Calculated results with some random noise added

approximate HSE06 gives the H_i defect as a nearest neighbour of Ca occupying one Zr site in monoclinic ZrO2 [P21/c] (remark: the host may rearrange around Ca_Zr–H_i(+1); the host may rearrange around Ca_Zr(0)) a stabilization energy of the pair in Ca_Zr(0) + H_i(+1) → Ca_Zr–H_i(+1) of 0.43 eV. approximate HSE06 predicts that the Ti_Hf substitutional defect in the first coordination shell of C on the O sublattice in polar orthorhombic HfO2 has a charge-neutral pair binding energy of 0.88 eV. approximate HSE06 gives substitutional C on the O sublattice paired with C replacing a Si atom in α-quartz SiO2 a binding energy in the neutral charge state of 2.57 eV. approximate HSE06 gives the first-neighbour pair formed by substitutional Mg on the Si site and Ga substituting for Si in 4H-SiC a binding energy of the -2 complex of 0.05 eV.